# ML estimates for real and hypothetical materials (not calculations)

PdAg2Au9 (P4/mmm) by ML-DFT-r2SCAN → LSPR quality factor −ε′/ε″ (λ = 633 nm) 1.38
orthorhombic CaMgIr (Imma) by ML-DFT-r2SCAN → LSPR quality factor −ε′/ε″ (λ = 633 nm) 0.27
tetragonal BaRh3Pt4 (P4/mmm) by ML-DFT-r2SCAN → LSPR quality factor −ε′/ε″ (λ = 633 nm) 0.54
CaPt2 (P63/mmc) by ML-DFT-r2SCAN → LSPR quality factor −ε′/ε″ (λ = 633 nm) 0.20
ScHf2Ti2 (P4/mbm) by ML-DFT-r2SCAN → LSPR quality factor −ε′/ε″ (λ = 633 nm) 0.07
rhombohedral Li2BaZn2Si2 (R-3m) by ML-DFT-r2SCAN → LSPR quality factor −ε′/ε″ (λ = 633 nm) 0.02
monoclinic Mg2Ag3Au4 (C2/m) by ML-DFT-r2SCAN → LSPR quality factor −ε′/ε″ (λ = 633 nm) 3.03
Ca3Zn6Al2 (Im-3m) by ML-DFT-r2SCAN → LSPR quality factor −ε′/ε″ (λ = 633 nm) 0.67
Ta17Ni2W2Au2 (C2/m) by ML-DFT-r2SCAN → LSPR quality factor −ε′/ε″ (λ = 633 nm) 0.14
tetragonal Ta5Ga2Ag7Sn2 (I4/mmm) by ML-DFT-r2SCAN → LSPR quality factor −ε′/ε″ (λ = 633 nm) 0.09
LaRhIrGe2 (I-4m2) by ML-DFT-r2SCAN → LSPR quality factor −ε′/ε″ (λ = 633 nm) 0.00
tetragonal Zn8CrSi10Sn2 (P4/mmm) by ML-DFT-r2SCAN → LSPR quality factor −ε′/ε″ (λ = 633 nm) 0.13
tetragonal Ca2AgAl7 (P4mm) by ML-DFT-r2SCAN → LSPR quality factor −ε′/ε″ (λ = 633 nm) 0.00
tetragonal MgSc3Zn20Au16 (P4/mmm) by ML-DFT-r2SCAN → LSPR quality factor −ε′/ε″ (λ = 633 nm) 0.73
monoclinic Zr2Mo (C2/m) by ML-DFT-r2SCAN → LSPR quality factor −ε′/ε″ (λ = 633 nm) 0.06
orthorhombic Ca5CuAg6 (Immm) by ML-DFT-r2SCAN → LSPR quality factor −ε′/ε″ (λ = 633 nm) 1.33
rhombohedral Y19B3P3C13 (R3m) by ML-DFT-r2SCAN → LSPR quality factor −ε′/ε″ (λ = 633 nm) 0.01
monoclinic Lu5GeTe5 (C2/m) by ML-DFT-r2SCAN → LSPR quality factor −ε′/ε″ (λ = 633 nm) 0.01
orthorhombic Zr18Sc3Co3Te11 (C2221) by ML-DFT-r2SCAN → LSPR quality factor −ε′/ε″ (λ = 633 nm) 0.00
rhombohedral Ti4PdAg2In (R-3m) by ML-DFT-r2SCAN → LSPR quality factor −ε′/ε″ (λ = 633 nm) 0.08
orthorhombic Fe3CoSn8Au4 (Pmmn) by ML-DFT-r2SCAN → LSPR quality factor −ε′/ε″ (λ = 633 nm) 0.27
tetragonal TiC3Nb4 (P4/mmm) by ML-DFT-r2SCAN → LSPR quality factor −ε′/ε″ (λ = 633 nm) 0.03
orthorhombic SrAgGe2IrPtAu5 (Pmm2) by ML-DFT-r2SCAN → LSPR quality factor −ε′/ε″ (λ = 633 nm) 0.21
rhombohedral Sc4Pd2SiZn (R-3m) by ML-DFT-r2SCAN → LSPR quality factor −ε′/ε″ (λ = 633 nm) 0.02
rhombohedral Zr4Cu3Ir10Au5 (R-3m) by ML-DFT-r2SCAN → LSPR quality factor −ε′/ε″ (λ = 633 nm) 0.13
cubic CuPBi (F-43m) by ML-DFT-r2SCAN → LSPR quality factor −ε′/ε″ (λ = 633 nm) 0.27
cubic SrMg15Sn2W3 (Pm-3m) by ML-DFT-r2SCAN → LSPR quality factor −ε′/ε″ (λ = 633 nm) 0.07
monoclinic Y4Pd2Au5 (P2/m) by ML-DFT-r2SCAN → LSPR quality factor −ε′/ε″ (λ = 633 nm) 0.35
monoclinic Sb3YS4 (C2/m) by ML-DFT-r2SCAN → LSPR quality factor −ε′/ε″ (λ = 633 nm) 0.03
tetragonal Ag3Au12B (P4/mmm) by ML-DFT-r2SCAN → LSPR quality factor −ε′/ε″ (λ = 633 nm) 2.79
SrN4Au5 (P4/mmm) by ML-DFT-r2SCAN → LSPR quality factor −ε′/ε″ (λ = 633 nm) 0.07
orthorhombic BaPtBiTa (Cmcm) by ML-r2SCAN+rVV10 → LSPR quality factor −ε′/ε″ (λ = 633 nm) 0.01